non-crystalline Ta0.58Al0.42O1.34N0.49 | ML-r2SCAN (remark: a learned potential made the glass) | formation energy: -2.40 eV/atom
non-crystalline Ga23Ge20Sb9Te25S23 (at.%) | ML-r²SCAN+D3 (remark: a learned potential made the glass) | formation energy: -0.24 eV/atom
non-crystalline Si0.57Sr0.43O1.08N0.32 | ML-r2SCAN (remark: a learned potential made the glass) | formation energy: -2.67 eV/atom
non-crystalline Si13As9S78 (at.%) | ML-r²SCAN+D3 (remark: a learned potential made the glass) | formation energy: -0.22 eV/atom